compound; symmetry; functional; result
Cr2GeC (chromium germanium carbide); P6_3/mmc, #194; ML-r2SCAN; plasma frequency 3.1 eV
Si3Cu5; P4/mmm; ML-r2SCAN; plasma frequency 6.3 eV
Ba3Si4Ge2Pd2Ru; Pm, #6; ML-r2SCAN; plasma frequency 3.3 eV
La2Sc3Ni5; Cmcm, #63; ML-r2SCAN; plasma frequency 2.5 eV
Nb2CS2; P4mm, #99; ML-r²SCAN+rVV10; plasma frequency 3.7 eV
Ca2La3P3; P63/mcm; ML-r2SCAN; plasma frequency 1.7 eV
Sr2AgGa; P4/mmm, #123; ML-r2SCAN; plasma frequency 4.5 eV
KSr3Ti2Ta2O12; R-3m, #166; ML-r²SCAN, from the Fermi surface; ⟨ħω_p⟩ 2.1 eV
Zr2Ir5Pt; Pbam, #55; ML-r2SCAN; plasma frequency 4.7 eV
Sc2Ti4Al3Ir3; Fm-3m, #225; ML-r2SCAN; plasma frequency 1.4 eV
Ti3SbS8; R-3m, #166; ML-r²SCAN+rVV10; plasma frequency 2.1 eV
Cs7V2GaAs7Pt7; P2_1/c, #14; ML-r2SCAN; plasma frequency 1.3 eV
YMo7; C2/m; ML-r²SCAN, from the Fermi surface; ⟨ħω_p⟩ 4.9 eV
ScCuAgZn; F-43m; ML-r2SCAN; plasma frequency 5.6 eV
Mo3Cr2MnSi4; Amm2, #38; ML-r2SCAN; plasma frequency 1.9 eV
Zr2Ta10C4N5; I4/mmm, #139; ML-r2SCAN; plasma frequency 5.1 eV
MnIr4; C2/m, #12; ML-r2SCAN; plasma frequency 4.2 eV
SrGa6Ni3Ag4Pt3; I4/mmm; ML-r2SCAN; plasma frequency 4.7 eV
Ni2P7Ru3W2; Pm, #6; ML-r2SCAN; plasma frequency 2.4 eV
TiThN2; P4/mmm; ML-r2SCAN; unscreened plasma frequency ω_p from the r²SCAN functional 5.7 eV
PrSm3In4Ga12Au8; P3m1, #156; ML-r2SCAN; plasma frequency 3.7 eV
SmCu2Al; Pnma, #62; ML-r2SCAN; plasma frequency 2.8 eV
Mg5Zn2; Ibam, #72; ML-r2SCAN; plasma frequency 6.0 eV
IrRhPd2; P4/mmm, #123; ML-r2SCAN; plasma frequency 6.7 eV
ordered ScTe0.25Se1.75; Pm, #6; ML-r²SCAN+rVV10; plasma frequency 2.1 eV
Y2PdGa2; C2/m, #12; ML-r2SCAN; plasma frequency 2.8 eV
HfRu2As2; I4/mmm, #139; ML-r²SCAN+rVV10, from the Fermi surface; ⟨ħω_p⟩ 4.5 eV
Ba2PdSi; R3m, #160; ML-r²SCAN+rVV10; plasma frequency 2.4 eV
Zn12Cr6CuNiPd12; P4/mmm, #123; ML-r2SCAN; plasma frequency 3.5 eV
Ir2ZnPt; Pmc21; ML-r2SCAN; plasma frequency 3.9 eV
TiMo2; P-3m1; ML-r2SCAN; plasma frequency 5.7 eV
U2Re2Ca3; C2/m, #12; ML-r2SCAN; plasma frequency 1.9 eV